Values estimated by a neural network for materials that may not exist:

According to ML-r2SCAN+rVV10 with HSE06 band edges, cubic ZnS(110) on top of SrTiN2(001) has a valence-band offset (ZnS minus SrTiN2) of -1.39 eV.

At the ML-r2SCAN+rVV10 with HSE06 band edges level, SrY2O4(001) on top of TlCl(110) shows a valence-band offset (SrY2O4 minus TlCl) of -0.70 eV.